Properties predicted by machine learning (not simulated directly)

* AgZn2GaSe4 (I-42m): ML-r²SCANh total (electronic + ionic) dielectric constant 9.5
* CaAgP (Pnma), Sc(Ca): ML-HSE06 hybrid DFT (remark: further charges may be stable) charge-state transition level (+/0) referenced to the VBM 0.41 eV
* ordered Ce₂Zn₀.₅Hg₀.₅Si₂S₈ (R3m), (0001) facet: ML-r2SCAN meta-GGA S adsorption energy (r2SCAN) 0.03 eV
* YNi3 on ZnO(0001): ML-r2SCAN meta-GGA interface energy -3.40 J/m²